Machine-learning estimates, not calculations

* P4/mmm CuAu(110) on P63mc CdS(10-10): ML-r2SCAN+rVV10 (remark: this method failed a lab check: work of separation) work of separation 1.19 J m⁻²
* film of hexagonal Zr$_{5}$Al$_{3}$C(10$\bar{1}$0) on rhombohedral Al$_{2}$O$_{3}$(01$\bar{1}$2): ML-r2SCAN+rVV10 (remark: this method failed a lab check: work of separation) work of separation 1.47 J m⁻²
* film of orthorhombic Cu$_{2}$GeTe$_{3}$(101) on hexagonal Ti$_{5}$Si$_{3}$(0001): ML-r2SCAN+rVV10 work of separation 3.07 J m⁻²
* Fm-3m Mg2Si(110) on C2221 Y3TaO7(100): ML-r2SCAN+rVV10 work of separation 1.47 J m⁻²
* Pm-3m HfRu(111) on P6/mmm MgB2(10-11): ML-r2SCAN+rVV10 work of separation 3.66 J m⁻²
* film of L10 MnPt(101) on CsCl-type ThTe(111): ML-r2SCAN+rVV10 work of separation 2.72 J m⁻²
* film of cubic ZrIr$_{3}$(111) on rhombohedral Ba$_{2}$PCl(0001): ML-r2SCAN+rVV10 (remark: this method failed a lab check: work of separation) work of separation 0.75 J m⁻²
* film of orthorhombic IrGe(001) on oP$_{10}$-CrB$_{4}$(100): ML-r2SCAN+rVV10 work of separation 3.89 J m⁻²